Estimates, from a fitted model

For each compound: ML-estimated Young's modulus [GPa]; ML-estimated Debye temperature [kelvin]; ML-estimated atomic volume Ω [Å³]; ML-estimated melting point [K]; ML-estimated bulk modulus [GPa]
BHSeO₅: 59, 386, 11.28, 614, 29.8
GaSr3N: 61, 254, 27.9, 1191, 42.0
VTiMo: 152, 375, 15.51, 1959, 175
HfTaTiNbVN5: 419, 585, 10.44, 2495, 280
La₂Ge: 68, 211, 30.5, 1712, 49.9
Si₀.₈₁Ge₀.₁₉B₃: 301, 968, 10.38, 1808, 146
Fe₀.₁₅V₀.₈₅C: 395, 800, 9.17, 2326, 277
Pr₀.₇₅Ce₀.₂₅B₅.₈₇: 276, 683, 10.17, 2923, 171
Ag₃Co: 102, 244, 15.71, 1115, 114
AlLiC: 270, 960, 10.13, 1821, 118
Li₀.₉₇Zr₀.₀₃: 9.4, 298, 21.8, 446, 12.9
Pb₄Cu₃In₁₃: 43.5, 150, 24.7, 479, 46.0
HfVTiNbZrC₅: 429, 645, 11.32, 2924, 243
B3H20C3P3: 15.8, 318, 9.52, 364, 10.8
Zr3Ta6P4O27: 152, 406, 13.23, 1721, 109
BaSr₂Sb₂: 40.0, 179, 41.3, 1592, 27.3
PdCoCr: 209, 390, 12.99, 1543, 171
CaTi2S5: 74, 359, 20.0, 1364, 57
Si₃W: 373, 602, 13.70, 2077, 196
AlZr₆SiC₄: 280, 571, 15.22, 2650, 156
Ta₀.₂₂Ti₀.₅₄V₀.₂₃₀₄CO₀.₀₀₉₆: 483, 759, 10.22, 2989, 269
Ge0.98Ni0.02Te: 54, 216, 27.2, 874, 36.9
Mg₃Sc₀.₀₆Bi₀.₄₉Sb₁.₄₄Te₀.₀₁: 39.3, 205, 26.3, 1229, 42.6
AlSiW: 307, 484, 14.28, 2025, 194